Rough figures, taken from calculations and perturbed at random.

Method: approximate r2SCAN+rVV10 with HSE06 band edges; property: electron barrier from SiGe into CdTe; structure: SiGe (110) [F-43m] with a CdTe (110) [F-43m] overlayer; value: about -1.00 eV.
When monolayer MgI2 stacked on monolayer TiNBr (remark: this method failed a lab check: barrier for holes) is treated with approximate r2SCAN+rVV10 with HSE06 band edges, the hole barrier from TiNBr into MgI2 is 0.22 eV.
If you need the (0/+) defect level below the bottom of the conduction band for the Ca_Al-Ga_Al associate in alpha-alumina (R-3c), approximate HSE06 gives 7.29 eV.
This section concerns the Si_Ga-Zn_Ga associate in gallium arsenide, whose lowest obtained energy ΔE_min at 5.67 Å defect spacing and charge 0, measured from the closest-pair configuration in approximate r2SCAN is 0.30 eV.
[approximate r2SCAN] The energy at the substitutional site in the second Si atomic layer relative to the main interface site for Se substituting for Ge or Si at the Si0.75Ge0.25/Si(001) heterointerface (1.69×10¹⁴ cm⁻²) (remark: the alloy is an ordered stand-in) is about 0.07 eV.
Going by approximate r2SCAN, the diffusion activation energy Q for Pd migration by the vacancy mechanism in Au (Fm-3m, fcc, on Au's site, paired with a vacancy of Au) should be about 1.2 eV.
The approximate r2SCAN number for the E(Si site, 3rd atomic layer of Si) − E(main interface site) of Bi substituting for Ge or Si at the Si0.5Ge0.5/Si(111) heterointerface (1.95×10¹⁴ cm⁻²) (remark: the alloy is an ordered stand-in) is about 0.0 eV.
The approximate HSE06 functional places the pairing energy for neutral defects (> 0 is attractive) for the Ga_Sn-In_Sn associate in rutile tin dioxide (remark: the host may rearrange around Ga_Sn–In_Sn(0)) at 0.8 eV.
In this work, the electron barrier from WSe2 into PtTeS for PtTeS on WSe2 (remark: unreliable, as it has next to no gap) at the approximate r2SCAN+rVV10 with HSE06 band edges level is -1.77 eV.
For the diffusion activation energy Q of Pd migration by the vacancy mechanism in Au (Fm-3m, fcc, on Au's site, paired with a vacancy of Au), approximate r2SCAN yields 1.44 eV.
For reference, the approximate r2SCAN+rVV10 with HSE06 band edges electron barrier height for Pm-3m TmTl(100) on I4/mmm Ba3In2O6(001) (remark: this method failed a lab check: a barrier's change between two metals on one substrate; 4f levels left out) is about -0.09 eV.
For the Be_Al-H_i associate in aluminum arsenide (remark: Be_Al–H_i(-2) is lower with its parts further apart), we find the approximate HSE06 pairing energy for Be_Al⁻ + H_i⁻ ⇌ (Be_Al–H_i)²⁻ (> 0 is attractive) to be about -0.43 eV.
In the case of Gd2O3 (110) [Ia-3] with an InGaSb2 (112) [P-4m2] [zincblende (110)] overlayer (remark: 4f levels left out), the hole barrier from InGaSb2 into Gd2O3 from approximate r2SCAN+rVV10 with HSE06 band edges is 2.01 eV.
